A fitted model's guesses for materials that may not exist

a CeBaO₃(112̄3) slab in R3̄ was studied in ML-DFT-r2SCAN, where its surface formation energy equals 0.68 J/m^2.
Within ML-r2SCAN+rVV10, a Sn₂Ag₆Ba(113) slab in P4/mmm is found to have a surface formation energy of 0.94 J/m^2.